Surrogate-model predictions for possibly hypothetical materials (not first-principles results)

With ML-r2SCAN, we obtain for the crystalline NbPt/a-HfSiO4 interface (remark: a learned potential made the glass) an unrelaxed work of adhesion of 2.2 J/m².
With ML-r2SCAN, we obtain for the a-SiO2/a-HfO2 heterostructure with a ternary oxide interlayer of 50 cation% Lu and 50 cation% Sc at a cation sheet density of 3.6×10¹⁴ cm⁻² (remark: a learned potential made the glass; this method failed a lab check; the HfO2 is largely crystalline) a ΔV_th of -0.19 V.
With ML-r2SCAN+D3, we obtain for amorphous As22Si24Ga22Se32 (remark: a learned potential made the glass) a formation energy of -0.3 eV per atom.
Calculations on Rb2Ba2NpTe6 (C2/m) with ML-HSE06 yield an estimated bandgap of 1.0 eV.
Calculations on the NaNbO3–SrxCa1−xHfO3 (x = 0.5) heterointerface, strained to KTaO3 (001) with an ML model of a dielectric-dependent hybrid + SOC (remark: this method failed a lab check) yield an electron barrier from the first layer into the second layer of 2.8 eV.
With ML-r2SCAN+D3, we obtain for glassy Ge20As25Si11S44 (remark: a learned potential made the glass) an estimated band gap E_g excluding band-tail states of 1.8 eV.
With ML-r2SCANh, we obtain for Rb2Gd2HfZrO8 (P2_1/c) (remark: without LO-TO splitting) a highest Γ-point phonon frequency of 748 1/cm.
With ML-r2SCAN+U and HSE06, we obtain for CoH3 (C2/c) an optical permittivity ε_opt of 7.0.
With ML-r2SCAN+rVV10, we obtain for NH4Cl (Pm-3m) (remark: without LO-TO splitting) a highest Γ-point phonon frequency of 3325 1/cm.
With ML-r2SCAN+rVV10 with HSE06 band edges, we obtain for Cd(0001)/SrF2(110) an electron Schottky barrier of 3.7 eV.
With ML-r2SCAN+rVV10, we obtain for CsSiH2 (Pnc2) an E_f of -0.2 eV per atom.
With ML-HSE06, we obtain for a Pr-for-Cd substitution in Cu2CdGeTe2S2 (C2) (remark: further charges may be stable; 4f levels left out) a (1+/0) CTL above the VBM of 1.0 eV.
Calculations on the Al0.75Ga0.25As0.75Sb0.25–InxGa1−xAs (x = 0.6875) heterointerface, strained to InP (001) with ML-HSE06 + SOC (remark: this method failed a lab check) yield a hole barrier from the first layer into the second layer of -0.1 eV.
With ML-r2SCAN, we obtain for Zr2Sc2CoNiHg5 (R3m) an unscreened plasma frequency of 2.7 eV.
Calculations on BaY2TiO6 (R3) with ML-r2SCANh yield an estimated bandgap of 4.7 eV.
With ML-optB86b-vdW, we obtain for Mg6Cd2SeS7 (I4/mmm) an estimated bandgap of 0.9 eV.
With ML-r2SCAN+rVV10 with HSE06 band edges, we obtain for a GdVO4(110)/Si2N2O(110) junction (remark: 4f levels left out) a hole barrier from the film into the substrate of -1.9 eV.
Calculations on amorphous Se25Sb35Te40 with an ML model of a learned potential yield a density of 5.7 g cm⁻³.
With ML-r2SCAN+rVV10, we obtain for the (102) surface plane of Ag2AuGaTe4 (I-42m) an E_vac − E_F of 5.3 eV.
With an ML model of a dielectric-dependent hybrid + SOC, we obtain for the PbHfxSn1−xO3 (x = 0.25)–Ba0.5Sr0.5Zr0.75Sn0.25O3 heterointerface, strained to PrScO3 (001) (remark: this method failed a lab check) a hole barrier from the first layer into the second layer of 1.1 eV.
With ML-r2SCAN, we obtain for CaY3Ga2 (Pmc21) an unscreened plasma frequency of 1.5 eV.
With ML-RPBE, we obtain for the (10-10) surface of Zr5Al4 (P63/mcm) a ΔE_OH* (RPBE) of -2.2 eV.
With ML-r2SCAN, we obtain for Sn2CaO6 (C2) a κ_L (avg., isotopically pure, 300 K, r2SCAN-BTE) of 7 W/m-K.
With ML-r2SCAN+rVV10, we obtain for Ba3Sc2P4 (Pnnm) (remark: without LO-TO splitting) a highest Γ-point phonon frequency of 370 1/cm.
With ML-r2SCAN, we obtain for amorphous Al94La6 oxide (remark: a learned potential made the glass) an estimated band gap (tail states included) of 4.1 eV.
Calculations on Y3Au3Sb4 (I-43d) with ML-r2SCAN yield an ε(0) of 32.
Calculations on the SrSnxTi1−xO3 (x = 0.75)–PbHfxGe1−xO3 (x = 0.5) heterointerface, strained to CaZrO3 (001) with an ML model of a dielectric-dependent hybrid + SOC (remark: this method failed a lab check) yield a hole barrier from the first layer into the second layer of -1.2 eV.
Calculations on glassy 86ZrO2-14SrO (mol%) with ML-r2SCAN+rVV10 (remark: a learned potential made the glass) yield a formation energy of -3.6 eV per atom.
Calculations on Sc6MnBi2 (P-62m) with ML-r2SCAN yield an estimated bandgap of 0.0 eV.
Calculations on GdTlIn2Mo2O11 (Pbcn) with ML-r2SCAN yield an estimated bandgap of 3.3 eV.
With ML-r2SCAN+rVV10 with HSE06 band edges, we obtain for a ScGe2(021) contact to PbZrO3(011) (remark: this method failed a lab check) an electron Schottky barrier of 1.0 eV.
With ML-r2SCAN, we obtain for a neutral Al-site vacancy in YAl7N8 (Cm) (Al-rich limit) an E_f of 7.9 eV.